Surrogate-model predictions for possibly hypothetical materials (not calculations)

crystal, symmetry, system, theory, remark, result
BaNdSc3O7, Cmm2, -, "ML-r2SCAN, quasi-harmonic to first order", -, r2SCAN-calculated average linear thermal expansivity at room temperature 8.8 10⁻⁶/K
NaBaBi, "R-3m, No. 166", -, ML-r2SCAN+rVV10, -, average electron effective mass 0.187 m_e
Cr in Cu at 750 K, -, -, ML-r2SCAN, -, grain boundary segregation free energy -0.30 eV
bilayer InSiTe3, -, -, ML-r2SCAN+rVV10, this method failed a lab check, reversible work of separation per unit interface area 0.260 J m-2
SrHfSe3, "Pnma, No. 62", -, ML-r2SCANh, -, predicted E_g 1.43 eV
CaSiP2, "Fdd2, No. 43", -, ML-HSEsol, -, predicted E_g 1.87 eV
Ge6At2S4Br5, "P21, No. 4", -, ML-r2SCAN+rVV10, -, K_0 15.3 GPa
In8Te18Se74 glass (at.%), -, -, ML-r2SCAN+rVV10, a learned potential made the glass, mass density ρ_m 4.83 g/cm^3
"SiO2–Ta2O5–Al2O3 glass (76.5 mol% SiO2, 18.5 mol% Ta2O5, 4.9 mol% Al2O3)", -, -, ML-r2SCAN+rVV10, a learned potential made the glass, mass density ρ_m 3.89 g/cm^3
CsRbPb2Br2Cl2F2, R3m, -, ML-r2SCAN, -, K_0 20.2 GPa
NdOBr, "P4/nmm, No. 129", -, ML-r2SCAN+rVV10, -, shear modulus 30.4 GPa
InxAl1−xP (x = 0.9375)/In0.5625Al0.4375As0.5625Sb0.4375 heterostructure (substrate: In0.125Ga0.875Sb(110)), -, -, ML-HSE06+SOC, this method failed a lab check, conduction-band offset (In0.5625Al0.4375As0.5625Sb0.4375 minus In0.9375Al0.0625P) 0.46 eV
"cubic NaCl(100)/hexagonal BeO(10-10) junction, coincidence cell 2", -, -, ML-r2SCAN+rVV10 with HSE06 band edges, -, valence-band offset (NaCl minus BeO) 0.28 eV
TiN(001) bonded to Sc-terminated ScB2(0001) (aluminium diboride structure), -, -, ML-r2SCAN+rVV10, this method failed a lab check, interfacial cleavage energy 2.27 J m-2
Mg3Sn2Si, "Fd-3m, No. 227", -, ML-r2SCAN, -, intraband plasma frequency 2.81 eV
bcc Na(110)/tetragonal KAlF4(001), -, -, ML-r2SCAN+rVV10, this method failed a lab check, work of separation (WoS) 0.12 J m-2
Er3AuS6, Cmc21, -, ML-r2SCAN, without LO-TO splitting, top zone-centre optical mode 360 1/cm
CoVO4, "C2/c, No. 15", -, ML-HSE06, -, predicted E_g 2.78 eV
Zn3GaAlSe6, "R3, No. 146", "Li-on-Zn substitution, at the defect's most favorable μ limit", ML-r2SCAN with HSE06 band edges, further charges may be stable, defect formation energy with E_F halfway between the VBM and CBM 0.17 eV
1L-MoSe2/Ta2Se interface, -, -, ML-r2SCAN+rVV10, -, unrelaxed W_sep 0.35 J m-2
SrSi4O9, P321, Cu on Si's site, "an ML model of the study of a defect (r2SCAN, against HSE06's band edges)", further charges may be stable, "defect formation energy E_f (E_F at midgap, most favorable chemical potentials) 1.49 eV"
Li2CdAl, "F-43m, No. 216", -, ML-r2SCAN, -, shear modulus 31.3 GPa
Na4CaCuSiAs4, "Pmn21, No. 31", -, ML-HSE06, -, predicted E_g 0.00 eV
Sb2O5, "R-3, No. 148", -, ML-HSE06, without LO-TO splitting, top zone-centre optical mode 873 1/cm
amorphous Sn58Zn20In15Si7 oxide, -, -, ML-r2SCAN with HSE06's shift, a learned potential made the glass; this method failed a lab check, predicted E_g (Tauc) 2.34 eV
ordered GeSe0.5S1.5, "P2/c, No. 13", T = 300 K, ML-r2SCAN+rVV10, -, lattice thermal conductivity κ_l in the absence of isotopic disorder 4.1 W m⁻¹ K⁻¹
tetragonal ZnF2(101)/rhombohedral NaBiO3(0001), -, -, ML-r2SCAN+rVV10, this method failed a lab check, work of separation (WoS) 0.35 J m-2
As impurity in Al at T = 750 K, -, -, ML-r2SCAN, -, grain boundary segregation free energy -0.47 eV
Zr3N2, "R-3c, No. 167", (01-15) face, ML-r2SCAN+rVV10, -, WF 3.19 eV
Pu7Cu2Ag2PO18, "C2/m, No. 12", -, ML-r2SCAN+U, -, predicted E_g 0.60 eV
MnF2, "P42/nmc, No. 137", -, ML-HSE06, -, electronic part of the relative permittivity (ε_el) 2.36
crystalline Au3Ti/amorphous HfO2, -, -, ML-r2SCAN, a learned potential made the glass; this method failed a lab check, EWF 4.21 eV